Machine-learning estimates, not calculations

Crystal & Functional & Remark & Result \\
\hline
C2/c Li3TaO4(001) on top of I-4 Cu2ZnGeTe4(001) & surrogate r2SCAN+rVV10 & - & work of interfacial separation 0.77 J m⁻² \\
P6/mmm YCu5(11-21) on Im-3m Mo(110) & surrogate r2SCAN+rVV10 & - & work of interfacial separation 3.58 J m⁻² \\
Rh(111)/Na2O(111) & surrogate r2SCAN+rVV10 & this method failed a lab check: a work of adhesion's change between two substrates & work of separation (WoS) 0.62 J m⁻² \\
R-3m PdCoO2(01-15) on top of Pm-3m NdHg(111) & surrogate r2SCAN+rVV10 & - & work of interfacial separation 3.41 J m⁻² \\
Fm-3m ErAs(100) on R-3m GaGeTe(0001) & surrogate r2SCAN+rVV10 & this method failed a lab check: work of separation & work of interfacial separation 0.37 J m⁻² \\
Pm-3m TiIr3(100) on top of Fd-3m LaRu2(100) & surrogate r2SCAN+rVV10 & - & work of interfacial separation 4.69 J m⁻² \\
Mg(0001)/Y-terminated YB2(0001) & surrogate r2SCAN+rVV10 & this method has passed no lab check, and failed one on pairs that react & work of separation (WoS) 1.63 J m⁻² \\
P63/mcm Hf5Ge3(10-10) on top of P-3m1 Ti2O(0001) & surrogate r2SCAN+rVV10 & - & work of interfacial separation 4.14 J m⁻² \\